ML estimates for real and hypothetical materials (not first-principles results):

1. Mg (0001)/1L GaTe junction: ML-r²SCAN+rVV10 unrelaxed W_sep 0.23 J/m2